## GaGeSb (space group Imm2)
ML-HSEsol results
remark: without LO-TO splitting
top zone-centre optical mode: 262 cm⁻¹

## Ba₂PtS (space group R3̄m)
ML-r²SCAN results
remark: without LO-TO splitting
top zone-centre optical mode: 180 cm⁻¹

## CaMnAlS4 (space group I-43m)
ML-r²SCAN results
remark: without LO-TO splitting
top zone-centre optical mode: 445 cm⁻¹

## CuPd₂O₄ (space group P2/m)
ML-r²SCAN results
remark: without LO-TO splitting
top zone-centre optical mode: 617 cm⁻¹

## YCu₃Te₃ (space group R3̄)
ML-r²SCAN results
remark: without LO-TO splitting
top zone-centre optical mode: 175 cm⁻¹

## ZnInPS (space group R3m)
ML-r²SCAN results
remark: without LO-TO splitting
top zone-centre optical mode: 336 cm⁻¹

## CaNb₆O₁₆ (space group Ccce)
ML-r2SCANh results
remark: without LO-TO splitting
top zone-centre optical mode: 941 cm⁻¹

## LiTiP2O7 (space group P-42m)
ML-r2SCAN+U results
remark: without LO-TO splitting
top zone-centre optical mode: 1198 cm⁻¹

## YCl₃ (space group C2/m)
ML-r2SCAN+U+rVV10 results
remark: without LO-TO splitting
top zone-centre optical mode: 294 cm⁻¹

## Pr₂ZnPtO₆ (space group C2/c)
ML-r²SCAN results
remark: without LO-TO splitting
top zone-centre optical mode: 657 cm⁻¹

## Ca₂PaAs₃ (space group Immm)
ML-r2SCAN+rVV10 results
remark: without LO-TO splitting
top zone-centre optical mode: 216 cm⁻¹

## Sr₅Ga₂N₄ (space group Pmma)
ML-r²SCAN results
remark: without LO-TO splitting
top zone-centre optical mode: 588 cm⁻¹

## SrGd2O4 (space group Pnma)
ML-r²SCAN results
remark: without LO-TO splitting
top zone-centre optical mode: 600 cm⁻¹

## RaZr6Ti2Ge3O24 (space group P-1)
ML-r²SCAN results
remark: without LO-TO splitting
top zone-centre optical mode: 884 cm⁻¹

## Na2TeCu(NO2)6 (space group Fmmm)
ML-r²SCAN results
remark: without LO-TO splitting
top zone-centre optical mode: 1503 cm⁻¹

## HfNBr (space group R-3m)
ML-r2SCAN+rVV10 results
remark: without LO-TO splitting
top zone-centre optical mode: 650 cm⁻¹

## ZrTiNb₂O₆N₂ (space group P1̄)
ML-r²SCAN results
remark: without LO-TO splitting
top zone-centre optical mode: 829 cm⁻¹

## AcClO5 (space group R3c)
ML-HSE06 results
remark: without LO-TO splitting
top zone-centre optical mode: 1101 cm⁻¹

## La2Fe2O2TeS (space group Aem2)
ML-r²SCAN results
remark: without LO-TO splitting
top zone-centre optical mode: 463 cm⁻¹

## CaMg₂MoN₄ (space group Pmn2₁)
ML-r²SCAN results
remark: without LO-TO splitting
top zone-centre optical mode: 890 cm⁻¹

## MgCdS₂ (space group Pna2₁)
ML-r²SCAN results
remark: without LO-TO splitting
top zone-centre optical mode: 351 cm⁻¹

## Cs3LiCa8I4O24 (space group P21/c)
ML-r²SCAN results
remark: without LO-TO splitting
top zone-centre optical mode: 768 cm⁻¹

## BaCaMg2Si2 (space group P-3m1)
ML-r²SCAN results
remark: without LO-TO splitting
top zone-centre optical mode: 316 cm⁻¹

## C₁₀H₁₆Li₄Zn₂O₁₀ (space group P1̄)
ML-r2SCAN+rVV10 results
remark: without LO-TO splitting
top zone-centre optical mode: 3198 cm⁻¹

## YbHAt (space group P4/nmm)
ML-r²SCAN results
remark: without LO-TO splitting
top zone-centre optical mode: 912 cm⁻¹

## Zn₈TeSe₂S₅ (space group I4̄)
ML-r²SCAN results
remark: without LO-TO splitting
top zone-centre optical mode: 309 cm⁻¹

## BaB₂C₁₆ (space group C2/m)
ML-r²SCAN results
remark: without LO-TO splitting
top zone-centre optical mode: 1512 cm⁻¹

## LiNb₃SbTe₆ (space group Pm)
ML-r²SCAN results
remark: without LO-TO splitting
top zone-centre optical mode: 286 cm⁻¹

## K₃ScGe₂O₇ (space group P6₃/mmc)
ML-r²SCAN results
remark: without LO-TO splitting
top zone-centre optical mode: 909 cm⁻¹

## BaInO(BO₃) (space group C2/m)
ML-r²SCAN results
remark: without LO-TO splitting
top zone-centre optical mode: 1304 cm⁻¹

## ZnGaAlTe4 (space group I-4)
ML-r²SCAN results
remark: without LO-TO splitting
top zone-centre optical mode: 309 cm⁻¹

## RbCoF₃ (space group Cmcm)
ML-r2SCAN+U results
remark: without LO-TO splitting
top zone-centre optical mode: 467 cm⁻¹